Within ML-r²SCAN, orthorhombic Ta15Ga18Fe3Si (Cmmm, no. 65) is found to have an average linear thermal expansivity at T = 300 K of 8.9 10⁻⁶/K.
rhombohedral CaLaSbTe (R3m, no. 160) was studied in ML-r2SCAN+rVV10 (remark: without LO-TO splitting), where its highest phonon wavenumber at q = 0 (without LO–TO splitting) equals 178 cm^-1.
an Ir3Sc gate on amorphous SiO2 was studied in ML-r²SCAN (remark: a learned potential made the glass; this method failed a lab check), where its eWF equals 4.05 eV.
I4/mmm Sr3Ti2O7(001) on F-43m InAs(100) was studied in ML-r2SCAN+rVV10 with HSE06 band edges, where its VBM of Sr3Ti2O7 relative to InAs equals -2.48 eV.
Within ML-r²SCAN, rhombohedral La4Sc2GaSb3 (R3m, no. 160) is found to have a resistivity ρ at 300 K of 104 μΩ-cm.
rhombohedral GeH2S (R3m, no. 160) was studied in ML-HSE06, where its predicted band gap equals 3.40 eV.
triclinic Ca3Mn8Os2O16 (P-1, no. 2) was studied in ML-HSE06, where its predicted band gap equals 1.51 eV.
Within ML-r²SCAN, tetragonal ordered Zr0.2Hf0.8N (I4/m, no. 87) is found to have an incompressibility of 281 GPa.